ML estimates (not calculations).

* monoclinic Mg3(PO4)2 (P2_1/c), (2 1 1) face: ML-r²SCAN+rVV10 ionization energy 7.1 eV
* BL As2S3: ML-r²SCAN+rVV10 (remark: this method failed a lab check) ideal work of separation 0.26 J/m2
* orthorhombic ZnP (Pbca), neutral Zn monovacancy (V_Zn), zinc-rich environment: ML-r2SCAN formation enthalpy 1.5 eV
* crystalline HfAlN2 on amorphous Al2O3: ML-r2SCAN (remark: a learned potential made the glass; this method failed a lab check) effective work function (EWF) 3.4 eV
* monoclinic AgAu2Hf2InO6 (C2/m), (2 0 -3) face: ML-r2SCAN γ_surf 0.9 J/m2
* crystalline Hf3NbN4 deposited on Al2O3: ML-r2SCAN (remark: a learned potential made the glass) unrelaxed work of adhesion 1.0 J/m2
* monoclinic CsAgPS3 (C2/m): ML-r²SCAN+rVV10 CBM effective mass 0.5 m_e
* ZnGa2O4(111)/BeF2(10-11) heterojunction: ML-r²SCAN+rVV10 with HSE06 band edges VBO (ZnGa2O4 − BeF2) 4.3 eV
* monoclinic Na2Dy2B2TeO10 (P2_1/c), 300 K: ML-r2SCAN lattice thermal conductivity without isotope scattering 3.2 W m-1 K-1
* junction between In0.3125Ga0.6875As0.75Sb0.25 and In0.375Al0.625As0.4375Sb0.5625 grown on InP(001): ML-HSE06+SOC (remark: this method failed a lab check) CBO (In0.375Al0.625As0.4375Sb0.5625 − In0.3125Ga0.6875As0.75Sb0.25) 0.8 eV
* RhBi2 on Cd2SeTe(001): ML-r²SCAN with HSE06 band edges (remark: this method failed a lab check) barrier height ΦBn 0.1 eV
* Al–La–Hf–O glass (16.8 at.% Al, 11.8 at.% La, 9.5 at.% Hf and 61.9 at.% O): ML-r2SCAN (remark: a learned potential made the glass) total dielectric constant (electronic + ionic) 16
* VPd3/ZnO(000-1) interface: ML-r²SCAN with HSE06 band edges (remark: this method failed a lab check) barrier height ΦBn 0.3 eV
* orthorhombic LaFeSc4 (Pmma): ML-r2SCAN estimated energy band gap 0.0 eV
* Pm-3n V3Sb(100) on I4/mmm Ba2HfS4(001): ML-r²SCAN+rVV10 with HSE06 band edges (remark: this method failed a lab check) barrier height ΦBn -0.7 eV
* rhombohedral Sr6Lu4ScIrO15 (R-3m), Lu diffusion via vacancies, ion charge: 1, path: the easiest: ML-HSE06 on a learned potential's paths migration barrier 2.4 eV
* Mg4Ta3Ru6Ga2C6 (C2/m): ML-r2SCAN bulk elastic modulus 176 GPa
* rhombohedral Cs2B12Cl12 (R-3), neutral Cl monovacancy (V_Cl), chlorine-rich environment: ML-r²SCAN+rVV10 formation enthalpy 4.0 eV
* Hf–Zr–Al–O–N glass (21.9 at.% Hf, 12.5 at.% Zr, 4.7 at.% Al, 30.4 at.% O and 30.4 at.% N): ML-r2SCAN (remark: a learned potential made the glass) total dielectric constant (electronic + ionic) 25
* Pm-3m YMg(100) on R-3c PrAlO3(10-11), fit 2: ML-r²SCAN+rVV10 with HSE06 band edges (remark: this method failed a lab check; 4f levels left out) barrier height ΦBn 0.9 eV
* amorphous Al65Si30Ti5 oxide: ML-HSE06 (remark: a learned potential made the glass) estimated energy gap including band tails 4.6 eV
* monoclinic AsO2 (C2/m), (2 0 -1) face, from the bulk band edges: ML-HSE06 ionization energy 8.0 eV
* tetragonal Cs2BiBTe3C12 (I4/mmm): ML-r²SCAN+rVV10 G-modulus 44 GPa
* triclinic CuW3(PO4)6 (P1): ML-r²SCAN+U effective mass (holes) 15 m_e
* CaSi2/ZnO(10-10) interface: ML-r²SCAN with HSE06 band edges (remark: this method failed a lab check) barrier height ΦBn -0.3 eV
* monoclinic Ag3ScO3 (P2/c): ML-r2SCAN G-modulus 26 GPa
* tetragonal SnTe5MoPt (I4mm), (1 1 2) face: ML-PBEsol vacuum work function 4.7 eV
* monoclinic PbMg2O4 (P2_1/c), (0 1 0) face, from the bulk band edges: ML-r²SCAN+U ionization energy 7.0 eV
* orthorhombic Sc2Ag3Bi2Te (Pmmm): ML-r²SCAN+rVV10 G-modulus 27 GPa
* tetragonal Fe6CoGe (P4/mmm): ML-r2SCAN (remark: without LO-TO splitting) maximum zone-center phonon frequency (no LO-TO splitting) 306 cm-1
* Ti4CuSi7Al4 (Immm), (011) surface: ML-r2SCAN γ_surf 1.6 J/m2
* tetragonal SrAg2GeS4 (I4_1/a): ML-r2SCAN high-frequency relative permittivity 6.2